Surrogate-model predictions

A complex of a Be atom occupying an Al site and Sn at an Al site in α-Al2O3 was studied in ML-HSE06, where its binding energy (positive if they attract) (between neutral defects) equals 5.53 eV.

One Ta atom in place of a host Zr atom in the first coordination shell of the Ti-on-Zr substitution in baddeleyite (ZrO2) was studied in ML-estimated HSE06, where its binding energy (positive if they attract) (Ta_Zr(+1) + Ti_Zr(0) → Ta_Zr–Ti_Zr(+1)) equals 0.08 eV.

Au migration by the interstitial mechanism in ZnO (P63mc) (wurtzite, charge -1) was studied in ML-HSE06, where its activation energy for migration equals 0.95 eV.

Within surrogate HSE06, a complex of O on the N site and a Na atom at an interstitial site in β-Si3N4 (P63/m) (remark: shallow levels aren't counted) is found to have a thermodynamic charge transition level (0/-2) from the valence band of 4.44 eV.